Within ML-r2SCAN meta-GGA, Hf4P6N12S in I-43m is found to have an estimated band-gap energy of 2.37 eV. Y2Mg6ZrAu13 in R3m was studied in ML-r2SCAN meta-GGA, where its estimated band-gap energy equals 0.00 eV. Within ML-r2SCAN meta-GGA, RhBaSi2 in Pnma is found to have an estimated band-gap energy of 0.00 eV. Within ML-r2SCAN meta-GGA, AlIrFeTi in F-43m is found to have an estimated band-gap energy of 0.50 eV.